Surrogate-model predictions

We ran ML-estimated r²SCAN+rVV10 on the YVO4(100)/Sn(100) interface (remark: this method failed a lab check: a work of adhesion's change between two substrates) and found that its work of separation (WoS) is 0.4 J/m2. When InTaO4(010) with a Ta5Ge3(110) overlayer is calculated with ML-estimated r²SCAN+rVV10 (remark: this method failed a lab check: work of separation), the work of interfacial separation is 2.6 J/m2. We ran ML-estimated r²SCAN+rVV10 on Pnma PtSi(011) on P63/mmc Pt2Si3(0001) and found that its work of interfacial separation is 2.4 J/m2. When TiTc(110) with a DyH2(110) overlayer is calculated with ML-estimated r²SCAN+rVV10, the work of interfacial separation is 2.4 J/m2. When IrO2(110) with a Gd2BiO2(103) overlayer is calculated with ML-estimated r²SCAN+rVV10, the work of interfacial separation is 2.7 J/m2. We ran ML-estimated r²SCAN+rVV10 on WSe2(0001) with a Ti5Te4(100) overlayer (remark: this method failed a lab check: work of separation) and found that its work of interfacial separation is 0.2 J/m2. When LiZnN(110) with a K2PtCl6(110) overlayer is calculated with ML-estimated r²SCAN+rVV10, the work of interfacial separation is 0.7 J/m2. When ZrTe2(0001) with a Ti3SiC2(0001) overlayer is calculated with ML-estimated r²SCAN+rVV10, the work of interfacial separation is 2.2 J/m2. We ran ML-estimated r²SCAN+rVV10 on YPd3(111) with a LaB6(111) overlayer and found that its work of interfacial separation is 3.3 J/m2. We ran ML-estimated r²SCAN+rVV10 on Ti5Si3(10-11) with a Nb2AlC(10-10) overlayer and found that its work of interfacial separation is 3.1 J/m2. When YNi2(111) with a WSi2(001) overlayer is calculated with ML-estimated r²SCAN+rVV10, the work of interfacial separation is 3.6 J/m2. When Nb5Si3(110) with a HoHg(110) overlayer is calculated with ML-estimated r²SCAN+rVV10, the work of interfacial separation is 3 J/m2. We ran ML-estimated r²SCAN+rVV10 on PrNbO4(22-1) with a CaIn2P2(0001) overlayer and found that its work of interfacial separation is 1.1 J/m2. We ran ML-estimated r²SCAN+rVV10 on the V2O5(001)/Rh(111) interface (remark: this method failed a lab check: a work of adhesion's change between two substrates) and found that its work of separation (WoS) is 1 J/m2. We ran ML-estimated r²SCAN+rVV10 on Fm-3m NbC(100) on Fm-3m TbTe(100) and found that its work of interfacial separation is 1.1 J/m2. When BiInO3(100) with a MgB4(001) overlayer is calculated with ML-estimated r²SCAN+rVV10, the work of interfacial separation is 3.1 J/m2.